Estimated by a model fitted to DFT

surrogate HSE06 predicts that a single Cd atom replacing Ca and the Cl interstitial on neighbouring sites in cubic CaF2 (remark: shallow levels aren't counted) has a transition level above valence band (-1/-3) of 8.85 eV.